Estimated by a model fitted to DFT

Calculations on the nearest-neighbour configuration of a single Ga vacancy and one O atom in an interstitial position in β-Ga2O3 with ML-predicted HSE06 yield a binding energy of the +2 complex of 1.82 eV.
With ML-predicted HSE06, we obtain for Be at an Al site next to Mg in place of one Al atom in α-Al2O3 a binding energy for Be_Al(+1) + Mg_Al(0) → Be_Al–Mg_Al(+1) of 0.75 eV.
Calculations on a single Y atom replacing Ga immediately neighbouring the S-on-N substitution in wurtzite GaN with ML-HSE06 yield a binding energy of the pair in charge state +1 of -0.15 eV.
Calculations on a complex of Mg in place of one Si atom and Sb in place of one C atom in 4H-SiC [P63mc] with surrogate HSE06 yield a complex binding energy with E_F at the conduction band's bottom of 1.28 eV.